ML-r2SCAN+rVV10 and r2SCAN predicts that BiSbSe2S [R3m] has a highest LO frequency of the IR-active modes of 242 cm⁻¹.